Estimates, from a fitted model

For each compound: ML-estimated modulus of compression [GPa]; ML-estimated polycrystalline Young's modulus [GPa]; ML-estimated atomic volume [Å³ per atom]
K1.28Na0.72MgC2O6, 56 75 11.9
mercury praseodymium telluride HgPr2Te4, 43 48 33
Tm2Si2S7, 53 67 22
Y0.99Co0.01As0.994P0.006O4 (I41/a), 160 180 11.7
potassium thioarsenate, 19 17 28
zinc silver oxide ZnAgO2, 110 90 12.2
rubidium antimonide Rb2Sb3, 15 20 42
PbAlO2Cl (I4/mmm), 58 79 17.1
Ca2MgGe2O7 (P-421m), 90 65 13.6
strontium antimonide SrSb2 (P21/m), 33 49 31
cerium aluminum iodide Ce2Al2I, 52 78 28
KSr4(BN2)3, 71 80 16.3
Rb0.5Na0.5ScCl4, 17 25 27
lutetium(III) selenide, 55 74 27
Cu-Rh compound Cu2Rh, 180 170 12.5
RuPH7CNO5 (P1), 23 29 9.5